Calculated results with some random noise added

approximate HSE06 run on carbon (Fd-3m, cubic), pair made of a substitutional boron dopant and a substitutional beryllium dopant finished: (0/-) thermodynamic transition level above the valence band edge = 0.91 eV